Machine-learning estimates for known or invented materials

Task: estimate the ML-r2SCAN meta-GGA result for Mg3Zn2Sn5O15 in P2_1.
Answer: estimated bandgap 2.45 eV

Q: What does ML-GGA-PBEsol give for GaH8Pd7Pt24 in Pm-3m?
A: The estimated bandgap is 0.00 eV.